Machine-learning estimates, not calculations

Calculations on HfH2 (101) (I4/mmm)/NbB2 (10-11) (P6/mmm) with ML-predicted r2SCAN+rVV10 yield a work of separation of 2.98 J m⁻². Calculations on P21/m TaSe3(001) on Im-3m Fe(111) with ML-predicted r2SCAN+rVV10 yield a work of separation of 2.3 J m⁻². With ML-predicted r2SCAN+rVV10, we obtain for Zn (0001) (P63/mmc)/NbAs (101) (I41md) a work of separation of 1.76 J m⁻². Calculations on TaC (100) (Fm-3m)/AlInP2 (112) (P-4m2) [zincblende (110)] with ML-predicted r2SCAN+rVV10 (remark: this method failed a lab check: work of separation) yield a work of separation of 1.01 J m⁻². Calculations on LaS (100) (Fm-3m)/LiI (110) (Fm-3m) with ML-predicted r2SCAN+rVV10 (remark: this method failed a lab check: work of separation) yield a work of separation of 0.43 J m⁻². With ML-predicted r2SCAN+rVV10, we obtain for CdSe (10-10) (P63mc)/CdS (0001)A (P63mc) a work of separation of 0.67 J m⁻². With ML-predicted r2SCAN+rVV10, we obtain for the Mo5Si3 (101) (W5Si3 structure)/Au (001) interface (remark: this method has passed no lab check, and failed one on pairs that react) a work of separation of 2.92 J m⁻². With ML-predicted r2SCAN+rVV10, we obtain for ScRh3 (100) (Pm-3m)/Xe (111) (Fm-3m) (remark: this method failed a lab check: work of separation) a work of separation of 0.32 J m⁻².